Surrogate-model predictions

Compound  Space group  System  Method  Result
alumina  No. 167  diffusion of O-site I via O vacancies, corundum, +1 charge state  ML-HSE06  migration barrier 4.89 eV
HZO  No. 7  Cd-O pair (CdZr–OZr), ordered alloy structure  ML-estimated HSE06  E_b for neutral defects (positive if bound) 1.67 eV